{"compound": "Sr₃Ba₂Sb₄", "space_group": "Imm2", "method": "ML-r²SCAN+rVV10", "formation energy [eV/atom]": -1.25}
{"compound": "RhNb₁₅", "space_group": "Pm3̄m", "method": "ML-r2SCAN meta-GGA", "formation energy [eV/atom]": -0.08}